Estimates from a network trained on simulations (not calculations).

As1 Bi2 I3 S6 Sr3 (P2$_1$) by ML-r²SCAN -> formation energy -1.3 eV/atom
Ba12 S5 Sb10 Sr8 (I4mm) by ML-r2SCAN+rVV10 -> hole mass 0.7 m_e
Au1 H4 O4 Rb1 (I222) by ML-r2SCAN+rVV10 -> hole mass 5 m_e
As12 Cd1 Yb2 (Immm) by ML-HSE06 -> estimated band gap 0.0 eV